Surrogate-model predictions

Calculations on a complex of Ag replacing a Sn atom and a Ge_Sn substitution in litharge-type SnO with ML-predicted HSE06 (remark: shallow levels aren't counted) yield a transition level above valence band (+1/0) of 0.07 eV.
With ML-estimated HSE06, we obtain for a Ta_Hf substitution beside phosphorus substituting for oxygen in ferroelectric orthorhombic HfO2 (remark: shallow levels aren't counted) a -1/-2 ionization level above the VBM of 5.12 eV.
With surrogate HSE06, we obtain for C on As's site next to interstitial N in zinc-blende GaAs [F-43m] (remark: shallow levels aren't counted) a -1/-2 charge-state transition energy above the VBM of 1.18 eV.
Calculations on W in place of one Al atom next to an extra, interstitial H atom in α-Al2O3 with estimated HSE06 (remark: shallow levels aren't counted) yield an energy of the +1/0 transition above the valence band top of 4.5 eV.
With surrogate HSE06, we obtain for tellurium on the oxygen site paired with yttrium substituting for hafnium in HfZrO4 [Pc] (an ordered alloy) (remark: shallow levels aren't counted) a transition level for -1/-3 relative to the VBM of 5.32 eV.
With estimated HSE06, we obtain for a complex of the N monovacancy and interstitial Na at nearest-neighbour separation in cubic BN (remark: shallow levels aren't counted) a ε(+2/+1) above the valence band maximum of 2.94 eV.
Calculations on a nearest-neighbor pair of a C_i interstitial and Ca replacing a Ga atom in β-Ga2O3 with estimated HSE06 (remark: shallow levels aren't counted) yield a transition level for +1/0 relative to the VBM of 2.79 eV.
Calculations on Ag on Si's site next to Sc on Si's site in silicon with ML-HSE06 (remark: shallow levels aren't counted) yield a transition level above valence band (+1/0) of 0.14 eV.
Calculations on C on N's site next to interstitial vanadium (V, which isn't a vacancy) in beta-Si3N4 [P63/m] with ML-predicted DFT-HSE06 (remark: shallow levels aren't counted) yield a (1+/0) level relative to the valence band maximum of 3.16 eV.
Calculations on B on Zn's site next to interstitial Zn in wurtzite ZnO with ML-predicted HSE06 (remark: shallow levels aren't counted) yield a +3/+1 thermodynamic level (from VBM) of 2.01 eV.
With ML-predicted HSE06, we obtain for the Si_Ca-V_F complex in fluorite CaF2 (remark: shallow levels aren't counted) an energy of the 0/-1 transition above the valence band top of 7.96 eV.
Calculations on the Sb_C substitutional defect and a vacancy on the C sublattice on neighbouring sites in C [Fd-3m] with surrogate HSE06 (remark: shallow levels aren't counted) yield a +1/0 thermodynamic level (from VBM) of 1.07 eV.
With estimated HSE06, we obtain for Hf on La's site next to interstitial Cr in hexagonal La2O3 (remark: shallow levels aren't counted) a position of the +2/+1 level above the VBM of 3.54 eV.
With surrogate HSE06, we obtain for the nearest-neighbour pair of a single N atom replacing C and one Sn atom in place of a host Si atom in 4H-SiC (remark: shallow levels aren't counted) a +1/-1 level relative to the VBM of 2.95 eV.
Calculations on a nearest-neighbor pair of a Fe atom at an interstitial site and a missing O atom in C-type Y2O3 with ML-estimated HSE06 (remark: shallow levels aren't counted) yield a thermodynamic +3/+2 level above the valence band of 2.48 eV.
Calculations on a vacancy of As next to interstitial Li in CuAu-I ordered InGaAs2 [P-4m2] (an ordered alloy) with estimated HSE06 (remark: shallow levels aren't counted) yield a thermodynamic +2/0 level above the valence band of 0.45 eV.